Specification: ML-estimated a lattice parameter of R-3m CrB₁.₆C₀.₄, 2.359 Å
The ML-estimated a-axis length of CaTiFe₁₁ (space group I4/mmm) is on the order of 10.94 Å.
Input parameters for Cu₂Zn₀.₆₃Mg₀.₃₇SnS₄ (I-4): ML-estimated lattice parameter a = 5.788 Å
pretty sure the ML-estimated lattice constant of BBr (P4₂/nmc) is 5.438 Å